Properties predicted by machine learning.

ML-r2SCAN meta-GGA run on lithium cadmium gallium oxide (LiCd₂GaO₄) (Pc), (113̄) face finished: ionization potential (IP) = 5.91 eV
ML-r2SCAN meta-GGA run on Al₆Zn₄O₁₂Te (I4̄3m), (310) face finished: ionization potential (IP) = 5.73 eV
ML-r2SCAN+rVV10 run on Rh₄O₄BrF₃ (P2₁/m), (101) face finished: ionization potential (IP) = 6.07 eV
ML-r2SCAN+U+rVV10 run on V₂Ti₂BeMgO₈ (C222₁), (010) face finished: ionization potential (IP) = 4.20 eV
ML-r2SCAN meta-GGA run on ErMg2SbO6 (R-3), (10-11) surface (remark: 4f levels left out) finished: ionization potential (IP) = 5.50 eV
ML-r2SCAN meta-GGA run on Mg2ScCr3S8 (R-3m), (01-12) surface finished: ionization potential (IP) = 5.87 eV
ML-r2SCAN+rVV10 run on neodymium(III) carbodiimide (R3̄c), (101̄7) face (remark: 4f levels left out) finished: ionization potential (IP) = 5.72 eV
ML-r2SCAN meta-GGA run on aluminum indium oxide (Al₃InO₆) (Ia3̄), (111) face finished: ionization potential (IP) = 6.72 eV
ML-r2SCAN meta-GGA run on copper osmium fluoride (CuOsF₆) (R3̄), (32̄1̄2) face finished: ionization potential (IP) = 6.94 eV
ML-r2SCAN meta-GGA run on potassium sodium titanium oxide (K₂Na₂TiO₄) (P2₁/c), (101̄) face finished: ionization potential (IP) = 3.77 eV
ML-r2SCAN+rVV10 run on InB2As3 (Cc), (010) surface finished: ionization potential (IP) = 5.07 eV
ML-r2SCAN+rVV10 run on K2YLaTe4 (P2/m), (111) surface finished: ionization potential (IP) = 4.81 eV